Estimated by a model fitted to DFT

Task: estimate the ML-estimated HSE06 result for Mn in interstitial configuration carrying total charge 0 in hafnon, HfSiO4.
Answer: migration barrier 0.65 eV

Task: estimate the surrogate r2SCAN result for Ta atom at an interstitial site, q = +2 in zinc-blende ZnTe.
Answer: hopping barrier for long-range diffusion 1.62 eV

Task: estimate the estimated r2SCAN result for the Zr_Si-V_Si pair with charge +1 in Si (diamond-cubic).
Answer: migration enthalpy 2.17 eV

Task: estimate the ML-r2SCAN result for the F interstitial in Pt (fcc).
Answer: kinetic barrier to long-range diffusion 1.06 eV

Q: What does ML-HSE06 give for W(i) in charge state +2 in SiC (3C)?
A: The migration energy is 2.1 eV.

Task: estimate the surrogate HSE06 result for the +2 state of diffusing N interstitials in SnO2 (P42/mnm) (rutile).
Answer: migration barrier 1.27 eV

Task: estimate the estimated r2SCAN result for interstitial Ge, q = 0 in LaAlO3 (rhombohedral).
Answer: migration enthalpy 1.13 eV

Task: estimate the ML-r2SCAN result for mobile interstitial S in charge state +2 in ZrO2 (tetragonal).
Answer: energy barrier for diffusion (excluding formation) 1.5 eV

Q: What does estimated r2SCAN give for Br interstitial [+1] in zinc-blende GaP?
A: The diffusion barrier is 1.24 eV.

Task: estimate the ML-predicted r2SCAN result for mobile interstitial Cd in charge state 0 in Si2N2O (Cmc21) (orthorhombic).
Answer: activation energy for migration 0.5 eV

Q: What does ML-estimated HSE06 give for vacancy-mediated silver diffusion in GaAs (F-43m) (zinc-blende, on Ga's site, paired with a vacancy of Ga, charge -5)?
A: The migration barrier is 1.97 eV.

Task: estimate the ML-estimated HSE06 result for Mo migration by the interstitial mechanism in Al2O3 (C2/m) (θ-phase, charge +1).
Answer: migration enthalpy 0.58 eV

Task: estimate the estimated HSE06 result for In interstitial in the +3 charge state in wurtzite ZnO.
Answer: long-range migration barrier 1.16 eV

Q: What does estimated r2SCAN give for the S_O-V_O pair in charge state 0 in LiTaO3 (rhombohedral)?
A: The long-range migration barrier is 3.54 eV.

Task: estimate the ML-predicted r2SCAN result for Ge atom at an interstitial site [+4] in CdTe (zinc-blende).
Answer: migration barrier 1.31 eV

Task: estimate the ML-estimated HSE06 result for the +1 state of the interstitial P atom in Ge (diamond-cubic).
Answer: hopping barrier for long-range diffusion 0.48 eV